Properties predicted by machine learning for real and hypothetical materials (not first-principles results):

When InZr₆Y (space group P4/mmm) is calculated with ML-DFT-r2SCAN, the elastic constant C33 is 118 GPa. We ran ML-DFT-r2SCAN on Sn₃ZnY₄ (space group Pmm2) and found that its elastic constant C33 is 148 GPa. We ran ML-DFT-r2SCAN on NiCrLa₃P₃S₈ (space group P3) and found that its elastic constant C33 is 81 GPa. When Cr₃Sc₄B₆ (space group C2/m) is calculated with ML-DFT-r2SCAN, the elastic constant C33 is 258 GPa. When Sr2Zn3(AsO4)2(NbO3)2 (space group P21/c) is calculated with ML-DFT-r2SCAN, the elastic constant C33 is 134 GPa. We ran ML-DFT-r2SCAN on TmAsO₄ (space group I4₁/amd) and found that its elastic constant C33 is 363 GPa. We ran ML-r²SCAN+rVV10 on TcNCl4 (space group I4) and found that its elastic constant C33 is 42 GPa. When Zn₃AuRh₂Ca₃ (space group P6̄2m) is calculated with ML-DFT-r2SCAN, the elastic constant C33 is 100 GPa. When Hf₃Th₂Ge₅ (space group Ibam) is calculated with ML-DFT-r2SCAN, the elastic constant C33 is 201 GPa. When Mo₂Fe₈Cr₈Zn₃Ta₃ (space group P6̄m2) is calculated with ML-DFT-r2SCAN, the elastic constant C33 is 271 GPa. When RuNbTi₄ (space group C2/m) is calculated with ML-DFT-r2SCAN, the elastic constant C33 is 235 GPa. When Au₂Ag₂Ba (space group I4/mmm) is calculated with ML-DFT-r2SCAN, the elastic constant C33 is 95 GPa. When VPd6Ag (space group P4/mmm) is calculated with ML-DFT-r2SCAN, the elastic constant C33 is 212 GPa. We ran ML-DFT-r2SCAN on W₃Lu₂NdKO₁₄ (space group P2₁/c) and found that its elastic constant C33 is 171 GPa. When AuNiAs₄ (space group P2₁/c) is calculated with ML-DFT-r2SCAN, the elastic constant C33 is 200 GPa. We ran ML-DFT-r2SCAN on Al₈LaSr₃ (space group R3m) and found that its elastic constant C33 is 113 GPa.